Estimated by a model fitted to DFT

Calculations on R-3m CuRhO2(10-14) on I41/amd HfSiO4(100) with ML-r²SCAN+rVV10 yield a work of separation of 0.65 J m-2. Calculations on Pnma Ni3B(001) on Cmc21 Rb2Se3(110) with ML-r²SCAN+rVV10 (remark: this method failed a lab check: work of separation) yield a work of separation of 1.3 J m-2. Calculations on PaN(100) on an Ag2O3(010) substrate with ML-r²SCAN+rVV10 (remark: this method failed a lab check: work of separation) yield a work of separation of 10.82 J m-2. With ML-r²SCAN+rVV10, we obtain for P4/mbm V3B2(100) on Im-3m Fe(100) a work of separation of 5.92 J m-2. Calculations on YRh2(110) on a hexagonal Co(10-10) substrate with ML-r²SCAN+rVV10 yield a work of separation of 3.36 J m-2. Calculations on Mo2N(001) on a HfTe3(001) substrate with ML-r²SCAN+rVV10 yield a work of separation of 1.56 J m-2. With ML-r²SCAN+rVV10, we obtain for Lu(10-11) on a MgSiN2(010) substrate (remark: this method failed a lab check: work of separation) a work of separation of 2.62 J m-2. With ML-r²SCAN+rVV10, we obtain for YAlO3(001) on a Cs2TeCl6(110) substrate a work of separation of 0.45 J m-2. With ML-r²SCAN+rVV10, we obtain for ScSb(100) on a Bi2OS2(001) substrate (remark: this method failed a lab check: work of separation) a work of separation of 0.88 J m-2. With ML-r²SCAN+rVV10, we obtain for Pm-3m BaSnO3(100) on P4/nmm LaOF(001) a work of separation of 1.98 J m-2. With ML-r²SCAN+rVV10, we obtain for P-3m1 Ta2C(01-11) on Pm-3m NiAl(110) a work of separation of 3.32 J m-2. Calculations on Pmmn Cu3Sn(001) on P21/c Pd7Se2(001) with ML-r²SCAN+rVV10 yield a work of separation of 2.48 J m-2. With ML-r²SCAN+rVV10, we obtain for Pnnm NiSb2(010) on R-3 MnTiO3(01-12) (remark: this method failed a lab check: work of separation) a work of separation of 0.66 J m-2. Calculations on SrHg(100) on an AgBr(100) substrate with ML-r²SCAN+rVV10 (remark: this method failed a lab check: work of separation) yield a work of separation of 1.45 J m-2. With ML-r²SCAN+rVV10, we obtain for ScB2(10-11) on a Th(100) substrate a work of separation of 2.63 J m-2. With ML-r²SCAN+rVV10, we obtain for Sr2NBr(10-14) on a SnSe(100) [Pnma] substrate a work of separation of 0.6 J m-2. Calculations on I-43d Y2C3(110) on Pm-3m FeCo(110) with ML-r²SCAN+rVV10 yield a work of separation of 2.52 J m-2. Calculations on Fm-3m Ca(100) on P63/mcm Hf5Ge3(10-10) with ML-r²SCAN+rVV10 yield a work of separation of 1.88 J m-2. Calculations on MnIr(101) on a CdTe(110) substrate with ML-r²SCAN+rVV10 (remark: this method failed a lab check: work of separation) yield a work of separation of 1.48 J m-2. Calculations on PrCd(111) on a CuAu3(111) substrate with ML-r²SCAN+rVV10 yield a work of separation of 2.59 J m-2. Calculations on R-3m Sb(0001) on F-43m BP(111)B with ML-r²SCAN+rVV10 (remark: this method failed a lab check: work of separation) yield a work of separation of 0.63 J m-2. Calculations on BiOI(001) on a K2HgO2(001) substrate with ML-r²SCAN+rVV10 yield a work of separation of 0.24 J m-2. Calculations on Fd-3m LaRu2(110) on Fm-3m CdF2(110) with ML-r²SCAN+rVV10 (remark: this method failed a lab check: work of separation) yield a work of separation of 2.5 J m-2. Calculations on Mg(0001) on AlF3(01−12) (rhombohedral trifluoride structure) with ML-r²SCAN+rVV10 (remark: this method failed a lab check: a work of adhesion's change between two substrates) yield a work of separation of 0.49 J m-2. With ML-r²SCAN+rVV10, we obtain for TiO(20-1) on a ThCl4(001) substrate (remark: this method failed a lab check: work of separation) a work of separation of 0.8 J m-2. Calculations on Pm-3m VRh3(100) on F-43m NbRuSb(100) with ML-r²SCAN+rVV10 (remark: this method failed a lab check: work of separation) yield a work of separation of 3.89 J m-2. With ML-r²SCAN+rVV10, we obtain for W2B(001) on a CoB(210) substrate a work of separation of 5.66 J m-2. With ML-r²SCAN+rVV10, we obtain for CoSi(110) on a MoSi2(101) substrate a work of separation of 3.51 J m-2. Calculations on TiSi2(001) [Cmcm] on a Cu3Sn(021) substrate with ML-r²SCAN+rVV10 yield a work of separation of 2.29 J m-2. With ML-r²SCAN+rVV10, we obtain for Bi2O2Se(101) on a ScPO4(100) substrate a work of separation of 0.43 J m-2. With ML-r²SCAN+rVV10, we obtain for Ru(0001) on orthorhombic perovskite-structured NaTaO3(001) (remark: this method failed a lab check: a work of adhesion's change between two substrates) a work of separation of 1.26 J m-2. Calculations on Ce(111) on MnP-structured NiSi(210) with ML-r²SCAN+rVV10 (remark: this method has passed no lab check, and failed one on pairs that react) yield a work of separation of 3.33 J m-2.